Machine-learning estimates, not calculations

wurtzite AlN, C_i-N_i pair by ML-HSE06 → binding energy of the +3 complex 1.69 eV
cubic InP (F-43m), B_In-Si_P pair by surrogate HSE06 → binding energy associated with B_In(0) + Si_P(-1) + 3 h⁺ → B_In–Si_P(+2) 0.44 eV
BAs (F-43m), Nb_B–V_B pair carrying total charge -1, zinc-blende by surrogate r2SCAN → diffusion barrier 3.76 eV
zinc-blende GaAs, +3 state of the interstitial Mn atom by ML-estimated HSE06 → long-range migration barrier 0.91 eV
Si-I, Sc_Si substitutional defect and a single Si interstitial on neighbouring sites by surrogate HSE06 (remark: shallow levels aren't counted) → +1/-1 thermodynamic level (from VBM) 1.12 eV
diamond-cubic Ge (Fd-3m), single F atom replacing Ge directly beside the Ge vacancy by ML-HSE06 → pair binding energy (F_Ge(+1) + v_Ge(-2) → F_Ge–v_Ge(-1)) 3.3 eV
quartz (SiO2) (P3221), C at a site normally held by O directly beside an interstitial N atom by surrogate HSE06 → binding energy (positive if they attract) (C_O(0) + N_i(0) → C_O–N_i(0)) 3.53 eV
orthorhombic NiSi, Bi_Ni–V_Ni pair by ML-r2SCAN → diffusion barrier 2.63 eV
GaSb (F-43m), Ba migration by the vacancy mechanism, zinc-blende, on Ga's site, paired with a vacancy of Ga, charge +2 by estimated HSE06 → diffusion barrier 2.14 eV
4H-SiC, 1NN complex of a single N interstitial with the Al_Si substitutional defect by ML-HSE06 (remark: shallow levels aren't counted) → location of ε(0/-1) above the valence band edge 1.71 eV
alpha-GaN, Sn at a site normally held by Ga and a single Ti atom replacing Ga side by side by surrogate HSE06 → binding energy (positive if they attract) (between neutral defects) 0.05 eV
monoclinic HfO2 (P21/c), Ba on Hf's site next to interstitial Fe by estimated HSE06 → pair binding energy (Ba_Hf(-1) + Fe_i(+3) → Ba_Hf–Fe_i(+2)) 1.85 eV